Estimates, from a fitted model

Columns: ML-estimated band gap [electron volts]; ML-estimated average atomic volume [Å³]
SrAs$_2$V$_2$O$_{11}$: 2.33 13.04
NdFe4Al3O12: 2.16 10.10
CuSi2Ir2O8: 2.02 10.91
CsYZnS$_3$: 3.32 26.7
GeP$_2$: 1.47 18.50
LiMnB14: 1.49 7.59
CsCd2Se3 [Cmcm]: 2.21 31.7
KBeP: 2.03 21.4
Cu$_4$Sb$_2$I$_3$: 1.51 26.5
Al$_{0.7}$Ga$_{0.3}$P: 2.44 20.4
Zn$_{0.97}$Li$_{0.03}$WO$_4$: 3.76 11.21
Bi$_2$Sb$_2$PbO$_9$: 2.84 13.77
K1.6Rb0.4NaInAs2: 1.00 29.5
Rb5GaO4 [Pbca]: 3.41 21.7
Cu$_3$PS$_{0.66}$Se$_{3.34}$: 1.53 20.0
Ca3Ni2(BrO2)2: 2.49 16.07
BaMg$_{0.4}$Co$_{0.6}$PO$_4$F: 3.86 13.12
Ba0.02Sr1.98MgWO6: 3.58 12.41
LiN [P2$_1$/c, no. 14]: 1.97 9.41
AlBe$_6$Ca$_3$Sb$_7$: 0.56 21.9
AgNbS2O7: 3.01 13.74
Tm$_4$InGa$_3$S$_{12}$: 2.66 22.4
Pr1.8Nd0.2O3: 4.30 16.14
H$_6$PdN$_2$F$_2$: 2.97 9.06